Neural-network predictions:

Li3CuSc2Al2Ge8N16 (P1) was studied in ML-r2SCAN, where its ε_elec from r2SCAN equals 5.45.